# Output of a DFT surrogate for possibly hypothetical materials (not calculations)

Sc<sub>3</sub>Ga<sub>6</sub>FeCu<sub>2</sub> (Cmc2<sub>1</sub>); ML-r2SCAN meta-GGA; shear sound velocity: 3.02 km/s
Ba2Tc2Ni2As3P (I-4m2); ML-r2SCAN meta-GGA; shear sound velocity: 2.46 km/s
NbMo<sub>3</sub>Ru<sub>4</sub> (P4/mmm); ML-r2SCAN meta-GGA; shear sound velocity: 3.13 km/s
YPd<sub>4</sub>Ag<sub>2</sub> (I4/mmm); ML-r2SCAN meta-GGA; shear sound velocity: 1.95 km/s
Hf<sub>3</sub>Mn<sub>3</sub>Al<sub>4</sub>Fe<sub>10</sub>Ge<sub>5</sub> (I4/mmm); ML-r2SCAN meta-GGA; shear sound velocity: 2.92 km/s
La<sub>3</sub>As<sub>4</sub> (C2/m); ML-r2SCAN meta-GGA; shear sound velocity: 2.36 km/s
Co<sub>4</sub>Ni<sub>5</sub>Zn (Cmmm); ML-r2SCAN meta-GGA; shear sound velocity: 3.17 km/s
Hf<sub>15</sub>Sc<sub>3</sub>Pb<sub>4</sub>Au (R-3m); ML-r2SCAN meta-GGA; shear sound velocity: 2.10 km/s